{"compound": "Al15Ga5As4P16", "space_group": "No. 16", "method": "ML-r2SCAN+rVV10", "estimated E_gap [eV]": 1.6}